Approximate values from a learned model (not simulated directly)

Fddd TiGe₂(111) on P2₁/c As₂Se₃(010)
functional: ML-r2SCAN+rVV10
remark: this method failed a lab check
ideal work of separation: 0.45 J/m2

CuTa intermetallic (Pmma)
functional: ML-r2SCAN
G-modulus: 56 GPa

Y₂C contact to SiGe(110)
functional: ML-r2SCAN with HSE06 band edges
remark: this method failed a lab check
Ec − EF at the interface: 0.61 eV

gold chromium sulfide (AuCr₄S₈) (F-43m)
functional: ML-r2SCAN
electrical resistivity at 300 K: 140 micro-ohm cm

cesium cadmium aluminum phosphide (CsCdAlP₂) (P3m1), temperature: 300
functional: ML-r2SCAN
direction-averaged phonon thermal conductivity of the isotopically pure crystal at 300 K from the Boltzmann transport equation with r2SCAN: 3.20 W/m-K

calcium silver telluride (CaAgTe) (P-62m)
functional: ML-r2SCAN+rVV10
estimated E_gap: 0.00 eV

Im-3m Ra(110) on Fm-3m Yb(111)
functional: ML-r2SCAN+rVV10
remark: this method failed a lab check
ideal work of separation: 0.86 J/m2

Mg₄Ti₆O₄N₅ (Cmmm)
functional: ML-r2SCAN
estimated E_gap: 0.00 eV

Ti with Pb in solid solution (500 K)
functional: ML-r2SCAN
ΔG_seg (bulk → GB): -0.35 eV

Ba0.5Pb0.5Hf0.75Ti0.25O3/AgTa0.25Nb0.75O3 on NdScO3(001)
functional: an ML model of a dielectric-dependent hybrid + SOC
remark: this method failed a lab check
conduction-band edge of AgTa₀.₂₅Nb₀.₇₅O₃ above that of Ba₀.₅Pb₀.₅Hf₀.₇₅Ti₀.₂₅O₃: -1.19 eV

Pnma PdSi(111) on R-3m CaCN2(11-20)
functional: ML-r2SCAN+rVV10
remark: this method failed a lab check
ideal work of separation: 1.02 J/m2

Mg7Ta2In2N10 (Pc)
functional: ML-r2SCAN
bulk modulus: 131 GPa

R-3m GeSb2Te4(0001) on F-43m SiGe(110), fit 2
functional: ML-r2SCAN+rVV10 with HSE06 band edges
valence-band edge of GeSb₂Te₄ above that of SiGe: 0.09 eV

lithium cadmium tin sulfide (Li₂CdSnS₄) (Pmn2₁), Nb replacing Sn (Nb(Sn))
functional: ML-r2SCAN with HSE06 band edges
remark: further charges may be stable
E(+1/0) - E_VBM: 2.20 eV

calcium manganese titanium oxide (Ca₂MnTiO₆) (I4/m)
functional: ML-HSE06
estimated E_gap: 2.98 eV

In₂AsP (R3m), As_In–In_As double antisite, charge: 0
functional: ML-r2SCAN
total energy change on exchanging the positions of two nearby atoms: 2.95 eV